junction between BaSn$_{0.75}$Hf$_{0.25}$O$_{3}$ and Bi$_{0.5}$La$_{0.5}$ScO$_{3}$, strained to NaSbO$_{3}$ (001) / an ML model of a dielectric-dependent hybrid with spin–orbit coupling (remark: this method failed a lab check) / E$_{v}$(BaHf$_{0.25}$Sn$_{0.75}$O$_{3}$) - E$_{v}$(La$_{0.5}$Bi$_{0.5}$ScO$_{3}$): -1.62 eV
NaTaO3/CaSnO3 heterojunction on a (001) BiAl0.25Sc0.75O3 substrate / an ML model of a dielectric-dependent hybrid with spin–orbit coupling (remark: this method failed a lab check) / E$_{v}$(NaTaO$_{3}$) - E$_{v}$(CaSnO$_{3}$): 0.55 eV